Predictions of a model fitted to DFT for possibly hypothetical materials (not calculations):

ML-r2SCAN+rVV10 with HSE06 band edges run on LaMg(100) (Pm-3m) deposited on GaAs(100) (F-43m) (remark: this method failed a lab check) finished: electron barrier height = 0.66 eV
ML-r2SCAN, quasi-harmonic to first order run on AlHf4N3 [P6_3/mmc, No. 194] finished: mean linear thermal expansion coefficient at room temperature from r2SCAN = 6.8 10⁻⁶/K
ML-r2SCAN+rVV10 run on ML PdS2/NiSi2(111) finished: W_ad (unrelaxed) = 1.06 J/m²
ML-r2SCAN with HSE06 band edges run on ordered K1.25Na0.75MoO4 [P1, No. 1], H(i), in the growth limit that most favours this defect (remark: further charges may be stable) finished: E_form (E_F at midgap) = 0.51 eV